Estimates, from a fitted model

Columns: ML-estimated band gap [electron volts]; ML-estimated static dielectric constant; ML-estimated formation enthalpy [eV/at.]; ML-estimated hardness [GPa]
InSeCl is 2.7 10.8 -0.96 0.97
Ge4As4Ru is 1.0 23.4 -0.23 6.4
Al₀.₂Ga₀.₈AgTe₂ is 1.5 10.7 -0.34 1.95
Rb₂SnBr₅.₃₇I₀.₆₃ is 2.2 8.3 -1.37 0.68
LiSmV4O12 is 2.7 11.6 -2.65 5.5
Ag₁₅N₀.₈P₃.₂S₁₆Cl₃ (I-43d) is 2.3 11.2 -0.28 1.09
Y₂MgSi₂O₇ is 6.7 10.1 -3.54 11.5
AgTiAsS₂ is 0.76 24.1 -0.79 2.37
Na₂Zn₃Te₄ is 2.2 12.9 -0.70 1.06
Hg(SbS₃)₂ is 1.7 39.8 -0.22 1.21
RbIn₂Ag₃Te₅ is 1.1 13.5 -0.43 1.08
Na2CuGeO4 is 2.9 7.0 -1.75 4.18
Rb₃Li₄Ti₀.₁B₆.₉O₁₄ is 5.1 5.9 -2.58 4.15
CsCa₀.₈₇In₀.₁₃Cl₀.₇₅Br₂.₂₅ is 5.6 7.4 -2.30 0.53
SrAl4PbO8 (Imm2) is 4.8 14.6 -3.09 7.3
Li2Ru0.5Ta0.5O3 (P21/m) is 1.3 16.1 -2.32 8.0